{"formula": "Cu1 Sc1 W8", "sg": "C2/m, no. 12", "xc": "ML-r2SCAN", "predicted band-gap energy [eV]": 0.00}
{"formula": "In0.0625Al0.9375N/Al0.3125Ga0.6875N on GaN(0001)", "xc": "ML-HSE06 with spin–orbit coupling", "remark": "this method failed a lab check", "valence band discontinuity ΔEv (positive if higher in In₀.₀₆₂₅Al₀.₉₃₇₅N) [eV]": -0.31}
{"formula": "Ta₆₆Sb₃₄ metallic glass (at.%)", "xc": "ML-r2SCAN+rVV10", "remark": "a learned potential made the glass", "Young's modulus of elasticity [GPa]": 107}
{"formula": "Ga2 Sc1 Y2", "sg": "P4/mbm, no. 127", "xc": "ML-r2SCAN", "elastic shear modulus [GPa]": 46.7}
{"formula": "GaAs₀.₁₈₇₅Sb₀.₈₁₂₅/InP₀.₅Sb₀.₅ heterojunction, strained to GaSb (001)", "xc": "ML-HSE06 with spin–orbit coupling", "remark": "this method failed a lab check", "conduction band discontinuity ΔEc (positive if higher in InP₀.₅Sb₀.₅) [eV]": -0.14}
{"formula": "Mg3 O4 V1 (310)", "sg": "I4₁32, no. 214", "xc": "ML-r2SCAN", "ionisation energy [eV]": 2.06}
{"formula": "amorphous Ge20Te66Se14", "xc": "ML-r2SCAN+rVV10", "remark": "a learned potential made the glass", "volumetric mass density [g/cm³]": 5.25}
{"formula": "Ba1 Ge2 Yb3 (001)", "sg": "C2/m, no. 12", "xc": "ML-r2SCAN", "work function φ [eV]": 2.20}
{"formula": "I4/mmm Na2HgO2(001) on P-3m1 Nd2O2Se(0001)", "xc": "ML-r2SCAN+rVV10", "remark": "this method failed a lab check", "work of separation [J/m^2]": 0.59}
{"formula": "Ga6 Sc1 Se12 Y1", "sg": "P4bm, no. 100", "xc": "ML-r2SCAN+rVV10", "lattice contribution to the thermal conductivity at 300 K (directional average, single isotope per element, r2SCAN + BTE) [W/m·K]": 1.02}
{"formula": "CaMn2WO6", "sg": "R3", "xc": "ML-r2SCAN+U+rVV10", "elastic shear modulus [GPa]": 52}
{"formula": "Ge1 W1", "sg": "P4/nmm, no. 129", "xc": "ML-r2SCAN", "elastic shear modulus [GPa]": 144}
{"formula": "In1 Si1 Te3", "sg": "C2/m, no. 12", "case": "bromine substitutional on tellurium", "xc": "ML-r2SCAN+rVV10 with HSE06 band edges", "remark": "further charges may be stable", "donor level (+/0) above Ev [eV]": 1.04}
{"formula": "Al3 Co2 S10 Ti1", "sg": "C2/m, no. 12", "xc": "ML-PBEsol", "intrinsic resistivity at 300 K [micro-ohm cm]": 108}
{"formula": "C1 Fe3 Hf1", "sg": "P4/mmm, no. 123", "xc": "ML-r2SCAN, quasi-harmonic to first order", "mean linear thermal expansion coefficient at 300 K from r2SCAN [ppm/°C]": 7.6}
{"formula": "β-Al₁.₂₅In₀.₂₅Ga₀.₅O₃/β-AlIn₀.₂₅Ga₀.₇₅O₃ heterojunction, strained to β-Al₀.₂₅Ga₁.₇₅O₃ (010)", "xc": "an ML model of a dielectric-dependent hybrid with spin–orbit coupling", "remark": "this method failed a lab check", "valence band discontinuity ΔEv (positive if higher in β-Al₁.₂₅In₀.₂₅Ga₀.₅O₃) [eV]": -0.06}
{"formula": "Mg2 P4 Si1 Sn1", "sg": "I4̄, no. 82", "case": "antimony substitutional on tin", "xc": "ML-r2SCAN with HSE06 band edges", "remark": "further charges may be stable", "acceptor level (0/-) above Ev [eV]": 2.07}
{"formula": "N1 Sn1 Sr1 Y2", "sg": "P4/mmm, no. 123", "xc": "ML-r2SCAN+rVV10", "predicted band-gap energy [eV]": 0.00}
{"formula": "Cu2 Fe1 Mn1 O4", "sg": "P1̄, no. 2", "xc": "ML-HSE06", "ion-clamped dielectric constant": 6.54}
{"formula": "Ag2 Al1 N5 Nb2", "sg": "P6₃mc, no. 186", "xc": "ML-HSE06", "predicted band-gap energy [eV]": 1.13}
{"formula": "amorphous Ge16Sb16Te55Se13", "xc": "ML-r2SCAN", "remark": "a learned potential made the glass", "static dielectric constant": 30.0}
{"formula": "S2 Si13", "sg": "P4̄m2, no. 115", "xc": "ML-r2SCAN+rVV10", "formation energy per atom [eV per atom]": -0.07}
{"formula": "Ba1 O1 (110)", "sg": "F4̄3m, no. 216", "xc": "ML-r2SCAN", "ionisation energy [eV]": 2.84}
{"formula": "R3̄m Bi₂Te₃ (0001) covered by P6̄m2 WC (101̄0)", "xc": "ML-r2SCAN+rVV10", "remark": "this method failed a lab check", "work of separation [J/m^2]": 0.47}